Surrogate-model predictions for real and hypothetical materials (not simulated directly)

When the junction between β-(AlxGa1−x)2O3 (x = 0.625) and β-(InxGa1−x)2O3 (x = 0.125), pseudomorphic on β-Al0.5Ga1.5O3(010) is calculated with an ML model of a dielectric-dependent hybrid + SOC (remark: this method failed a lab check), the VBO (β-Al1.25Ga0.75O3 − β-In0.25Ga1.75O3) is -0.05 eV.